- Ti2V3CrSb2 (space group I-4): ML-DFT-PBEsol K$_{0}$ 159 GPa
- (10$\bar{1}$1)-oriented In$_{3}$P surface (space group No. 182): ML-DFT-r2SCAN E$_{vac}$ − E$_{F}$ 4.00 eV
- HoMgIn (space group P-62m): ML-r2SCAN+rVV10 (remark: 4f levels left out) predicted energy gap 0.00 eV
- ditungsten boride (101)–palladium(001) interface: ML-r2SCAN+rVV10 (remark: this method failed a lab check) work of separation 5.04 J m-2
- non-crystalline Ga$_{90}$H$_{10}$ (2.713 g/cm3): ML-r2SCAN+rVV10 (remark: a learned potential made the glass) Young's modulus (Y) 113 GPa
- cubic cobalt disilicide (110) contact on tetragonal Ba$_{2}$OTe(001): ML-r2SCAN+rVV10 with HSE06 band edges (remark: this method failed a lab check) Φ$_{Bn}$ 1.11 eV
- non-crystalline 43.2B$_{2}$O$_{3}$-26.3Al$_{2}$O$_{3}$-30.5TiO$_{2}$ (mol%): ML-r2SCAN+rVV10 (remark: a learned potential made the glass) Young's modulus (Y) 76 GPa
- Ti$_{8}$Nb$_{6}$Al (space group No. 148): ML-DFT-r2SCAN electron-phonon resistivity at 300 K 163 μΩ·cm
- (10$\bar{1}$0)-oriented NiVTe surface (space group No. 164): an ML model of the study of adsorption in HSE06+D4 (starting from r2SCAN's structures) adsorption energy of hydrogen from HSE06 with the D4 dispersion correction -0.77 eV
- Ti$_{2}$VTe$_{6}$ (space group No. 2), V/Ti site exchange, charge: 0: ML-DFT-r2SCAN energy required to interchange two atoms on nearby lattice sites 0.38 eV
- non-crystalline 54SiO$_{2}$-22.7Na$_{2}$O-23.3ZnO (mol%): ML-r2SCAN with HSE06's shift (remark: a learned potential made the glass; this method failed a lab check) predicted Tauc gap 4.48 eV
- InGeSiAs (space group No. 24): ML-DFT-r2SCAN r2SCAN electronic dielectric constant 14.5
- Ca2LaNbSe3S3 (space group C2), Se vacancy: ML-DFT-HSE06 (remark: further charges may be stable) (+1/0) defect level above the top of the valence band 1.46 eV
- (01$\bar{1}$4)-oriented Cr$_{2}$Cd$_{4}$Ge$_{3}$Te$_{9}$ surface (space group No. 164): an ML model of the study of adsorption in HSE06 (starting from r2SCAN's structures) hybrid-DFT (HSE06) adsorption energy for *S -0.23 eV
- Cu$_{2}$NiO$_{4}$ (space group No. 12): ML-DFT-r2SCAN Drude plasma energy ħΩ_p 1.70 eV
- non-crystalline Si$_{0.59}$Al$_{0.41}$O$_{0.521}$N$_{0.85}$: ML-r2SCAN+rVV10 (remark: a learned potential made the glass) Young's modulus (Y) 198 GPa